Pnma tin sesquisulfide (101)/P63/mmc zirconium(10-11) stack by ML-r²SCAN+rVV10 (remark: this method failed a lab check) -> work of separation per unit area 3.4 J/m2
In0.5Ga0.5As/aluminum phosphide heterostructure, (110) orientation, at the in-plane lattice constant of AlAs0.8125P0.1875 by ML-HSE06 with spin–orbit coupling (remark: this method failed a lab check) -> ΔEc (AlP relative to In0.5Ga0.5As) 0.1 eV
TiPSe3 (R-3), P and Se on each other's sites, charge: 0 by ML-r²SCAN+rVV10 -> total energy change on exchanging the positions of two nearby atoms 2.5 eV
GaAs0.3125Sb0.6875/Si0.53125Ge0.46875 on In0.25Ga0.75As(001) by ML-HSE06 with spin–orbit coupling (remark: this method failed a lab check) -> ΔEv (GaAs0.3125Sb0.6875 relative to Si0.53125Ge0.46875) 0.4 eV
(10-14)-oriented ZnInAsS surface (R3m), from the bulk band edges by ML-r²SCAN+rVV10 -> ionization potential (IP) 5.0 eV
amorphous SiO2/HfO2 gate stack with 50% Eu–50% Nb oxide dipole layer by ML-DFT-r2SCAN (remark: a learned potential made the glass; this method failed a lab check; the HfO2 is largely crystalline) -> threshold voltage shift ΔVth -0.24 V
Co-B-Fe-P metallic glass (9 at.% B, 8 at.% Fe and 7 at.% P, balance Co) by ML-DFT-r2SCAN (remark: a learned potential made the glass; the modulus is about 15% above a fully relaxed glass's) -> Young's modulus (Y) 161 GPa
largely disordered Pb3Al/a-Al2O3 interface by ML-DFT-r2SCAN (remark: a learned potential made the glass; this method failed a lab check) -> effective work function (EWF) 3.9 eV
BaFeAtO6 (P312) by ML-r²SCAN+U -> E_f -1.4 eV atom⁻¹
amorphous magnesium aluminum titanium oxide (Mg0.69Al0.26Ti0.05O1.18) by ML-DFT-HSE06 (remark: a learned potential made the glass) -> estimated Eg (with band tails) 4.6 eV
(110)-oriented Hf2TiB surface (I41md) by ML-DFT-r2SCAN -> WF 3.7 eV
BeTa/a-HfO2 interface, with 2 O/nm² at the interface by ML-DFT-r2SCAN (remark: a learned potential made the glass; this method failed a lab check) -> effective work function (EWF) 3.8 eV
amorphous SiO2/HfO2 gate stack with 50% Ba–50% Li oxide dipole layer by ML-DFT-r2SCAN (remark: a learned potential made the glass; this method failed a lab check; the HfO2 is largely crystalline) -> threshold voltage shift ΔVth -1.20 V
amorphous barium titanium zirconium oxide (Ba0.61Ti0.3Zr0.09O1.39) by ML-r²SCAN with HSE06's shift (remark: a learned potential made the glass; this method failed a lab check) -> estimated Tauc-plot optical bandgap 4.7 eV
Na2ScAlS4 (Pbca), Ga_Sc by ML-DFT-HSE06 (remark: further charges may be stable) -> charge-state transition level (0/-1) referenced to the VBM 2.9 eV
Pnma lanthanum lutetium oxide (100)/Pbam lead zirconate (100) stack by ML-r²SCAN+rVV10 (remark: this method failed a lab check) -> work of separation per unit area 1.1 J/m2
(0001)-oriented Ti2Mn2FeSn surface (P-3m1) by an ML model of the study of adsorption in HSE06+D4 (starting from r²SCAN's structures) -> CO adsorption energy (HSE06+D4) -2.5 eV
β-Al0.75Ga1.25O3/β-Al1.25In0.5Ga0.25O3 heterostructure, (010) orientation, at the in-plane lattice constant of β-Al0.75In0.25GaO3 by an ML model of a dielectric-dependent hybrid with spin–orbit coupling (remark: this method failed a lab check) -> ΔEc (β-Al1.25In0.5Ga0.25O3 relative to β-Al0.75Ga1.25O3) -0.4 eV
MgSc2Cu2Ge3Te10 (P1) by ML-r²SCAN and r²SCAN+rVV10 -> low-frequency dielectric constant 16
(201)-oriented Mn6FeSnN2 surface (P4/mmm) by ML-DFT-PBEsol -> WF 4.4 eV
a-Si-B-Ca-O (cation ratio Si:B:Ca = 88:6:6) by ML-r²SCAN+rVV10 (remark: a learned potential made the glass) -> energy of formation -3.0 eV atom⁻¹
a-Ho0.8Mg0.2O1.4 on germanium by ML-r²SCAN with hybrid band edges (remark: a learned potential made the glass; this method failed a lab check; 4f levels left out) -> electron injection barrier 2.5 eV
IrO2 on GaSb(110) by ML-r²SCAN with HSE06 band edges (remark: this method failed a lab check) -> Schottky barrier height for electrons 0.5 eV
amorphous Mg49Si30Al21 oxide by an ML model of a learned potential -> mass density ρm 2.7 g/cm³